Approximate values from a learned model for known or invented materials (not first-principles results):

Calculations on bilayer V2CSe2 with ML-r2SCAN+rVV10 (remark: this method failed a lab check) yield a W<sub>sep</sub> of 0.389 J/m2.

Calculations on a stack of two CaHBr monolayers with ML-r2SCAN+rVV10 (remark: this method failed a lab check) yield a W<sub>sep</sub> of 0.278 J/m2.